Throughout this document, values are a machine-learned model's estimates of what the named functional would produce, not calculations or measurements. Some random noise has been added.

Property: solute segregation energy (energy with the dopant at its preferred interface site less that with it in the semiconductor); system: a single Cl interstitial at the interface of Ge(110) with an overlayer of TaC (rock salt) (remark: an idealized interface); ML-predicted r2SCAN value: -2.24 eV.
Based on ML-predicted r2SCAN, the solute segregation energy (energy with the dopant at its preferred interface site less that with it in the semiconductor) for the Hf/Si(001) heterointerface hosting Ti at an interstitial site (remark: an idealized interface) is estimated at about -1.93 eV.
For Pd2Ge (Fe2P type) on Ge(111) with the Ag interstitial at the interface (remark: an idealized interface), ML-predicted r2SCAN gives the bulk-to-interface segregation energy as -2.08 eV.
When the Pt_i defect at the interface of V3Ge on Si(001) (remark: an idealized interface) is treated with ML-predicted r2SCAN, the energy of segregation (dopant at the optimal interface site minus dopant in the semiconductor) is -2.4 eV.
According to ML-predicted r2SCAN, the segregation energy (dopant energy at the best interface site minus that inside the semiconductor) for the Au interstitial where amorphous Hf0.6Mg0.4O1.6 meets Si(001) (remark: an idealized interface; a learned potential made the glass) equals -1.39 eV.
Method: ML-predicted r2SCAN; property: segregation energy (energy change on moving the dopant from inside the semiconductor to its most stable interface site); structure: one Zr atom in an interstitial position sitting between the Lu5Si3 film and the Si(001) surface (remark: an idealized interface); value: about -2.15 eV.
The short answer is that the ML-predicted r2SCAN interface segregation energy (lowest-energy interface site minus semiconductor bulk site) for C at an interstitial site at an interface site in the IrGe/Si(111) stack (remark: an idealized interface) is about -1.8 eV.
